Estimates, from a fitted model

# ML-estimated Young modulus [GPa]; ML-estimated melting point [K]; ML-estimated shear modulus [GPa]; ML-estimated highest zone-center phonon frequency [cm⁻¹]
Cd4N, 63 694 24 330
RuNbMn2O8, 190 1595 75 790
TiGe0.0084C0.1316N0.77, 445 2993 180 660
MnRh0.1Fe1.9Si, 307 1716 120 370
LaCoIn4, 94 1099 36 200
Nb1.78Zr0.22SnC [P63/mmc], 203 2097 77 650
Dy5Mg5Mn4Al12Si6, 156 1445 64 400
Ta0.54Fe0.37Al0.063In0.027, 249 1892 90 350
LaAl13, 108 1117 41 350
Ti0.35V0.65 [Im-3m], 82 1779 32 300
Hf3SiC2, 320 2973 130 650
Ti0.54Ta0.38Fe0.0032V0.0768C [Fm-3m, #225], 500 3171 210 730
Na3Ce5Sn3, 48.1 1260 19 190
Sn0.75Ge0.25Ru, 184 1696 69 280
Sc0.5Yb1.5Si2O7, 195 2129 69 1100
Cl2.38Fe1.62C, 35.4 811 13 930
Nb0.55V0.45C, 488 3159 210 680
Ti0.65Nb0.011Ta0.099V0.24C [Fm-3m, #225], 469 2923 200 720
Ni6P, 202 1394 73 400
Ni0.2Pd0.8, 159 1573 57 240
Ta7Co6, 270 1992 100 330
Pr2Ti2S7, 90 1529 36 390
TmTlPd, 82 1461 30 180
In0.05Ag0.95, 82 1126 29 170
Bi4PdO7, 73 1159 28 600
TlHgCl3, 21.0 517 7.9 270
Yb1.98Sc0.02O3, 173 2629 67 620
Fe4GeC4, 250 1468 100 830
Ta0.33Co0.0675Fe0.3825Al0.22, 272 1806 110 420
Ge2S, 55 864 23 320
Ni4Sb10.68Sn1.32, 107 952 40 220
Bi2Pd2O7, 177 1307 69 650